Estimates for ideal, clean interfaces

P63/mmc Er(0001) on Pm-3m HoTl(100) by ML-predicted r²SCAN+rVV10 -> interfacial work of separation 2.6 J/m²
Fm-3m PbSe(110) on Fm-3m Mg2Si(110) by ML-predicted r²SCAN+rVV10 -> interfacial work of separation 1.2 J/m²
SrTl(110) on PtO2(010) by ML-predicted r²SCAN+rVV10 (remark: this method failed a lab check: work of separation) -> interfacial work of separation 3.9 J/m²
LuMg(110) on Na(110) by ML-predicted r²SCAN+rVV10 -> interfacial work of separation 1 J/m²
VIr3(110) on RbF(100) by ML-predicted r²SCAN+rVV10 (remark: this method failed a lab check: work of separation) -> interfacial work of separation 0.7 J/m²
Nb2Se9(010) on NdSe2(100) by ML-predicted r²SCAN+rVV10 -> interfacial work of separation 0.6 J/m²
Y5Si3(10-10) on SrNb4O6(001) by ML-predicted r²SCAN+rVV10 -> interfacial work of separation 2 J/m²
Ir3Si4(100) on WN(10-10) by ML-predicted r²SCAN+rVV10 -> interfacial work of separation 1.9 J/m²
Pnma FeB(110) on P6/mmm LaGa2(10-11) by ML-predicted r²SCAN+rVV10 -> interfacial work of separation 2.2 J/m²
Fm-3m Al(111) on Pm-3m TiRe(111) by ML-predicted r²SCAN+rVV10 -> interfacial work of separation 4.5 J/m²
Al(110) on Nb3Au(110) by ML-predicted r²SCAN+rVV10 -> interfacial work of separation 3.7 J/m²
Ir(111) bonded to HfC(110) by ML-predicted r²SCAN+rVV10 (remark: this method has passed no lab check, and failed one on pairs that react) -> interfacial work of separation 5 J/m²
P4/mmm MnPd(110) on Cmce LaOS(110) by ML-predicted r²SCAN+rVV10 (remark: this method failed a lab check: work of separation) -> interfacial work of separation 1.3 J/m²
P63/mmc Ti(0001) on I4/mmm SrGa4(112) by ML-predicted r²SCAN+rVV10 -> interfacial work of separation 2.8 J/m²
Pm-3n Mo3Si(111) on Pm-3n V3Sb(111) by ML-predicted r²SCAN+rVV10 -> interfacial work of separation 5.4 J/m²
Pb(001) bonded to VB(101) by ML-predicted r²SCAN+rVV10 (remark: this method has passed no lab check, and failed one on pairs that react) -> interfacial work of separation 1.7 J/m²
Cr(100) on AlWO4(20-1) by ML-predicted r²SCAN+rVV10 (remark: this method failed a lab check: work of separation) -> interfacial work of separation 1.5 J/m²
YGa2(0001) on RbDyO2(10-14) by ML-predicted r²SCAN+rVV10 (remark: this method failed a lab check: work of separation) -> interfacial work of separation 1.5 J/m²
Sn(110) on Ti3Al(0001) by ML-predicted r²SCAN+rVV10 -> interfacial work of separation 2.6 J/m²
P63/mmc Na3As(0001) on F-43m LiAlSi(100) by ML-predicted r²SCAN+rVV10 -> interfacial work of separation 1.3 J/m²
RuAl(100) on ScB2(11-20) by ML-predicted r²SCAN+rVV10 -> interfacial work of separation 5.9 J/m²
Ni(111) on Y3TaO7(110) by ML-predicted r²SCAN+rVV10 (remark: this method failed a lab check: work of separation) -> interfacial work of separation 1.7 J/m²
YRh2(100) on Mo(100) by ML-predicted r²SCAN+rVV10 -> interfacial work of separation 4.4 J/m²
Pnma HfSi(001) on P-4m2 HgCdTe2(001) [zincblende (100)] by ML-predicted r²SCAN+rVV10 (remark: this method failed a lab check: work of separation) -> interfacial work of separation 1.1 J/m²
NaF(100) on SmSI(0001) by ML-predicted r²SCAN+rVV10 -> interfacial work of separation 0.2 J/m²
CaGeN2(110) on AlP(110) by ML-predicted r²SCAN+rVV10 -> interfacial work of separation 1.6 J/m²
Co(0001) bonded to La-terminated La2SiO5(010) by ML-predicted r²SCAN+rVV10 (remark: this method failed a lab check: a work of adhesion's change between two substrates) -> interfacial work of separation 1.2 J/m²
Rh(110) on Ta(110) by ML-predicted r²SCAN+rVV10 -> interfacial work of separation 6.1 J/m²
TiGa3(001) on LaGa2(10-12) by ML-predicted r²SCAN+rVV10 -> interfacial work of separation 2.1 J/m²
YPtSb(110) on YScO3(100) by ML-predicted r²SCAN+rVV10 -> interfacial work of separation 1.2 J/m²
ScB2(11-20) on KErTe2(10-11) by ML-predicted r²SCAN+rVV10 (remark: this method failed a lab check: work of separation) -> interfacial work of separation 1.1 J/m²
Y2BiO2(101) on NaN3(01-12) by ML-predicted r²SCAN+rVV10 (remark: this method failed a lab check: work of separation) -> interfacial work of separation 0.6 J/m²